Compound; Space group; Case; Functional; Remark; Result
yttrium oxide (Y₂O₃); Ia3̄; v_O migration, ion charge: -2, path: the easiest; ML-r2SCAN on a learned potential's paths; -; barrier height for migration 1.0 eV
non-crystalline SnYTiOxNy (Sn:Y:Ti = 59:34:7, O:N = 47:53); -; -; ML-r²SCAN; a learned potential made the glass; static dielectric constant 21
ordered Mg₀.₂₅Hg₀.₇₅Te; Pmn2₁; -; ML-r2SCAN+rVV10; -; electron band mass 0.06 mₑ
non-crystalline Mg₀.₁₇Si₀.₂₅B₀.₅₈; -; -; ML-r²SCAN; a learned potential made the glass; density (d) 3.5 g/cm^3
Mo2SeSi; P4/mmm; neutral Si vacancy, Si-rich; ML-r²SCAN; -; formation energy E_f 1.6 eV
hafnium manganese gallium nitride (Hf₂₈Mn₇GaN₃₁); I4mm; -; ML-r2SCAN+rVV10; -; formation enthalpy -1.7 eV atom⁻¹
lead scandium sulfide (PbSc₂S₄); Pnma; -; ML-HSE06; -; estimated bandgap energy 2.5 eV
nickel aluminum oxide (NiAl₂O₅); P1̄; -; ML-r2SCAN+U; without LO-TO splitting; maximum zone-center phonon frequency (no LO-TO splitting) 825 cm^-1
Ti₂Mg₂XeF₁₄; P1̄; (1 0 1) surface plane; ML-r²SCAN; -; E_surf 0.3 J m-2
interface of In₀.₁₂₅Al₀.₄₃₇₅Ga₀.₄₃₇₅N with In₀.₀₆₂₅Ga₀.₉₃₇₅N, strained to GaN (0001); -; -; ML-HSE06+SOC; this method failed a lab check; conduction band lineup (In₀.₀₆₂₅Ga₀.₉₃₇₅N measured from In₀.₁₂₅Al₀.₄₃₇₅Ga₀.₄₃₇₅N) -0.3 eV
interface between TiAl₂ and GaSb(001); -; -; ML-r2SCAN with HSE06 band edges; this method failed a lab check; electron Schottky barrier 0.3 eV
TiBr bilayer; -; -; ML-r2SCAN+rVV10; this method failed a lab check; W_sep 0.25 J m-2
gallium hafnium nitride (GaHf₄N₃); P6₃/mmc; (101̄0) surface plane; ML-r²SCAN; -; E_surf 1.9 J m-2
In₂GeTe₆; C2/c; -; ML-r²SCAN; -; ion-clamped dielectric constant (r²SCAN) 11
BaMg2Ge2O7; Imm2; (001) surface, from the bulk band edges; ML-r²SCAN; -; ionisation energy 5.1 eV
Eu5O4(SO3)2Cl3; C2/m; -; ML-HSE06; -; estimated bandgap energy 1.3 eV